Estimates, from a fitted model

Columns: ML-estimated direct gap [electronvolts]; ML-estimated band gap energy [eV]; ML-estimated melting temperature T_m [K]; ML-estimated Debye temperature [kelvins]; ML-estimated thermal conductivity [W/(cm K)]
TbSCl = 3.68 3.29 1500 250 0.0151
AgGeRhS₄ = 1.48 1.36 1200 270 0.0127
Cs2Se = 3.10 3.26 920 110 0.0078
Ta₀.₅Hf₀.₂N₀.₈O₁.₅ = 3.29 2.87 1600 380 0.0344
Al₀.₀₀₉Si₀.₀₄₃₂Ge₀.₉₄₅Pd₀.₀₀₂₈ = 0.92 0.74 930 350 0.105
Ni₀.₈₈Cr₀.₁₂WO₄ = 2.77 2.80 1700 440 0.0386
SbPO = 2.12 1.79 840 250 0.051
YSeBr = 3.35 3.09 1500 190 0.0279
As3BSr3 = 1.34 1.37 1400 230 0.0172
GeS0.54Se0.46 = 1.39 1.36 860 240 0.0148